According to ML-r²SCAN+U shifted to the HSE06 gap, Cu2AsPO7 (space group Cmcm) has a threshold energy for direct absorption of 10 per micrometer of 4.0 eV.
At the ML-r²SCAN level, Ir3Sn4 (space group Pnma) shows a total DOS at the Fermi energy of 0.24 per eV per atom.